Properties predicted by machine learning for known or invented materials:

* glassy Ga–Ge–Te (9 at.% Ga, 20 at.% Ge and 71 at.% Te): ML-r2SCAN+D3 (remark: a learned potential made the glass) estimated band gap E_g excluding band-tail states 0.9 eV
* glassy Ge–As–Te–Se (22 at.% Ge, 28 at.% As, 42 at.% Te and 8 at.% Se): ML-r2SCAN+D3 (remark: a learned potential made the glass) estimated band gap E_g excluding band-tail states 1.1 eV
* glassy Ti–Ge–Se–S (4 at.% Ti, 10 at.% Ge, 15 at.% Se and 71 at.% S): ML-HSE06 (remark: a learned potential made the glass) estimated band gap E_g excluding band-tail states 2.7 eV
* amorphous Si54Al42Ti4 oxide: ML-r2SCAN (remark: a learned potential made the glass) estimated band gap including tail states 3.4 eV
* glassy Y₀.₅₆Ti₀.₃₁Si₀.₁₃Ox: ML-HSE06 (remark: a learned potential made the glass) estimated band gap including tail states 4.6 eV
* glassy Ge–Si–As–Se–S (35 at.% Ge, 17 at.% Si, 11 at.% As, 23 at.% Se and 14 at.% S): ML-r2SCAN+D3 (remark: a learned potential made the glass) estimated band gap E_g excluding band-tail states 1.4 eV
* glassy Si-Sc-O-N (cation ratio Si:Sc = 69:31, N/(N+O) = 0.31): ML-HSE06 (remark: a learned potential made the glass) estimated band gap including tail states 4.3 eV
* glassy Si-Ta-O-N (cation ratio Si:Ta = 87:13, N/(N+O) = 0.12): ML-HSE06 (remark: a learned potential made the glass) estimated band gap including tail states 4.0 eV
* amorphous Si32Te39S29: ML-r2SCAN+D3 (remark: a learned potential made the glass) estimated band gap E_g excluding band-tail states 1.8 eV
* amorphous Ge20S64Te16: ML-r2SCAN+D3 (remark: a learned potential made the glass) estimated band gap E_g excluding band-tail states 1.8 eV
* glassy Y-Al-Ti-O-N (cation ratio Y:Al:Ti = 55:30:15, N/(N+O) = 0.4): ML-HSE06 (remark: a learned potential made the glass) estimated band gap including tail states 3.5 eV
* glassy Al₀.₅₇Si₀.₂₉Sc₀.₁₄Ox: ML-r2SCAN (remark: a learned potential made the glass) estimated band gap including tail states 4.3 eV
* glassy Ga–As–S (24 at.% Ga, 20 at.% As and 56 at.% S): ML-r2SCAN+D3 (remark: a learned potential made the glass) estimated band gap E_g excluding band-tail states 2.0 eV
* amorphous La56Ti23Se15Mg6 oxynitride with 13% N: ML-r2SCAN (remark: a learned potential made the glass) estimated band gap including tail states 2.9 eV
* glassy Al₀.₅₂Si₀.₃₈Sc₀.₁Ox: ML-HSE06 (remark: a learned potential made the glass) estimated band gap including tail states 5.6 eV
* glassy Al-La-Sr-O-N (cation ratio Al:La:Sr = 74:17:9, N/(N+O) = 0.06): ML-HSE06 (remark: a learned potential made the glass) estimated band gap including tail states 4.6 eV
* amorphous Al71Y23Ta6 oxide: ML-HSE06 (remark: a learned potential made the glass) estimated band gap including tail states 5.3 eV
* amorphous Se46La43Al11 oxide: ML-r2SCAN (remark: a learned potential made the glass) estimated band gap including tail states 3.5 eV
* glassy silicon-arsenic (40 at.% Si and 60 at.% As): ML-r2SCAN+D3 (remark: a learned potential made the glass) estimated band gap E_g excluding band-tail states 1.6 eV
* glassy Si-Ti-O-N (cation ratio Si:Ti = 90:10, N/(N+O) = 0.31): ML-HSE06 (remark: a learned potential made the glass) estimated band gap including tail states 3.2 eV
* glassy Ge–As–Se–S (27 at.% Ge, 4 at.% As, 64 at.% Se and 5 at.% S): ML-HSE06 (remark: a learned potential made the glass) estimated band gap E_g excluding band-tail states 2.4 eV
* glassy Mg₀.₃₃Y₀.₂₈Sc₀.₂₃Si₀.₁₆Ox: ML-HSE06 (remark: a learned potential made the glass) estimated band gap including tail states 5.2 eV
* amorphous Sb17Se5Te78: ML-r2SCAN+D3 (remark: a learned potential made the glass) estimated band gap E_g excluding band-tail states 0.9 eV
* glassy Si-Ta-Ti-O-N (cation ratio Si:Ta:Ti = 81:11:8, N/(N+O) = 0.19): ML-r2SCAN (remark: a learned potential made the glass) estimated band gap including tail states 2.3 eV
* glassy Ga–Si–Te (62 at.% Ga, 28 at.% Si and 10 at.% Te): ML-r2SCAN+D3 (remark: a learned potential made the glass) estimated band gap E_g excluding band-tail states 1.6 eV
* glassy Ga₀.₆₃Ta₀.₂₉Sr₀.₀₈Ox: ML-r2SCAN (remark: a learned potential made the glass) estimated band gap including tail states 3.7 eV
* glassy Ti₀.₃₆Mg₀.₃₄Sc₀.₃Ox: ML-HSE06 (remark: a learned potential made the glass) estimated band gap including tail states 4.4 eV
* glassy Te-Al-O-N (cation ratio Te:Al = 67:33, N/(N+O) = 0.36): ML-HSE06 (remark: a learned potential made the glass) estimated band gap including tail states 2.7 eV
* amorphous Sb36Al34Sc30 oxynitride with 23% N: ML-HSE06 (remark: a learned potential made the glass) estimated band gap including tail states 3.3 eV
* glassy Ga-O-N (N/(N+O) = 0.12): ML-HSE06 (remark: a learned potential made the glass) estimated band gap including tail states 3.5 eV
* glassy Y₀.₇₂Si₀.₂₈Ox: ML-HSE06 (remark: a learned potential made the glass) estimated band gap including tail states 5.3 eV
* amorphous Mg57Ge43 oxynitride with 16% N: ML-HSE06 (remark: a learned potential made the glass) estimated band gap including tail states 3.8 eV